Estimated by a model fitted to DFT

{"formula": "beta-Ga2O3", "sg": "C2/m", "case": "Cl on O's site next to interstitial vanadium (V, which isn't a vacancy)", "xc": "ML-predicted HSE06", "association energy (positive if bound) for Fermi level at the host's own trapped hole's level [eV]": -1.12}
{"formula": "cassiterite (tin dioxide)", "case": "Zn_Sn-Fᵢ pair", "xc": "ML-HSE06", "association energy (positive if bound) for Zn_Sn⁰ + Fᵢ⁰ ⇌ (Zn_Sn-Fᵢ)⁰ [eV]": 0.91}
{"formula": "β-silicon nitride", "case": "Li_Si-O_N pair", "xc": "ML-HSE06", "remark": "shallow levels aren't counted", "(1-/2-) thermodynamic transition level above the valence band edge [eV]": 1.71}
{"formula": "monoclinic HfO2", "sg": "P21/c", "case": "K on Hf's site next to Nb on Hf's site", "xc": "surrogate HSE06", "remark": "shallow levels aren't counted", "(0/2-) thermodynamic transition level below the conduction band edge [eV]": 4.11}